Approximate values from a learned model for materials that may not exist (not first-principles results)

In4Sn3O12 (001)/InN (11-20) interface by ML-r2SCAN+rVV10 with HSE06 band edges => valence offset (film less substrate) -1.58 eV
a-Al2O3 covered by RhSc by ML-r2SCAN (remark: a learned potential made the glass; this method failed a lab check) => effective work function 3.65 eV
copper magnesium oxide Cu2Mg7O9 (P-1, no. 2), (1 2 -2) surface plane, from the bulk band edges by ML-r2SCAN => ionization energy 4.22 eV
gallium telluride Ga2Te3 (R-3m, no. 166) by ML-PBEsol => shear modulus 14.1 GPa
F-43m BN(110) on P-3m1 Nd2O3(01-11), fit 2 by ML-r2SCAN+rVV10 with HSE06 band edges (remark: 4f levels left out) => valence offset (film less substrate) 0.20 eV
sodium magnesium hafnium telluride Na2MgHfTe4 (P2/m, no. 10), (1 0 1) surface plane, from the bulk band edges by ML-r2SCAN => ionization energy 4.67 eV
ML PtTe2 on a CoSi2 (111) electrode by ML-r2SCAN+rVV10 => unrelaxed work of separation 0.88 J/m²
AgZn on ZnO(10-10) by ML-r2SCAN => interface energy 0.92 J/m²
Sb4P2W2O17 (P-1, no. 2), at 300 K by ML-r2SCAN => isotopically pure lattice thermal conductivity 1.33 W/(m K)
magnesium manganese titanium oxide Mg2MnTiO5 (Ima2, no. 46), at 300 K by ML-r2SCAN+U => isotopically pure lattice thermal conductivity 8.2 W/(m K)
amorphous Hf48Ta26Zr14Si12 oxide by ML-r2SCAN (remark: a learned potential made the glass) => static dielectric constant 16.8
intermetallic Ga5Ag2Pt2 (P4/mmm, no. 123) by ML-r2SCAN => energy of formation -0.26 eV/atom
MoMgO4 (C2/m) by ML-HSE06 => electronic permittivity 3.03
(1 1 0) Mn2Ca2As2O surface (P4bm, no. 100), from the bulk band edges by ML-r2SCAN => ionization energy 3.65 eV
Nb5Ag4Fe (P4/mmm) by ML-r2SCAN => energy of formation 0.13 eV/atom
Mg3Si8B2C10 (Cc, no. 9) by ML-HSE06 => predicted band gap 2.22 eV